Output of a DFT surrogate for materials that may not exist (not simulated directly):

[ML-DFT-r2SCAN] P2AlCrS6 (P3221): hole mass = 2.75 m_e
[ML-DFT-r2SCAN] K9Cu2Mo3O9F11 (R3): hole mass = 28.0 m_e
[ML-DFT-r2SCAN] SnGe2PIO10 (P-1): hole mass = 5.4 m_e
[ML-DFT-r2SCAN] Li5PSe4F2 (Amm2): hole mass = 1.02 m_e
[ML-DFT-r2SCAN] Sr2CdOs2Au2Se2O16 (P-1): hole mass = 6.2 m_e
[ML-r²SCAN+U] P4O5F7 (P3_1): hole mass = 6.6 m_e
[ML-r²SCAN+rVV10] C13H7ClN2O2 (P-1): hole mass = 6.3 m_e
[ML-DFT-r2SCAN] Na2GaIO6 (I4): hole mass = 9.2 m_e
[ML-r²SCAN+rVV10, averaged at 300 K] Hg(NO3)2 (P-3): mean hole mass = 3.00 mₑ
[ML-r²SCAN+rVV10] Na3Sr2PaSe6 (C2/m): hole mass = 2.23 m_e
[ML-r²SCAN+rVV10] RuBrCl6 (C2/c): hole mass = 6.1 m_e
[ML-DFT-r2SCAN] Sc4C3 (I-43d): hole mass = 0.227 m_e